Neural-network predictions

Formula	Method	Remark	Static dielectric constant
74HfO₂·23SiO₂·3ZrO₂ glass	ML-r²SCAN	a learned potential made the glass	14.6
Si₀.₈₂Sr₀.₀₉Ba₀.₀₉O₁.₃₆₉N₀.₃₀₁ glass	ML-r²SCAN	a learned potential made the glass	6.81
amorphous Hf84Zr13Sc3 oxynitride with 50% N	ML-r²SCAN	a learned potential made the glass	25.8
Si₃₀C₄₉N₂₁ glass (ρ = 2.708 g/cm³)	ML-r²SCAN	a learned potential made the glass	12.2
44.3Ta₂O₅-47.3BaO-8.4Nb₂O₅ glass (mol%)	ML-r²SCAN	a learned potential made the glass	15.7
amorphous In58Si25Sn17 oxide	ML-r²SCAN	a learned potential made the glass	12.6
37.6ZnO-36.5SnO₂-10.5Ga₂O₃-15.5ZrO₂ glass (mol%)	ML-r²SCAN	a learned potential made the glass	15.2
Ge₁₇Te₆Se₇₇ glass	ML-r²SCAN	a learned potential made the glass	9.0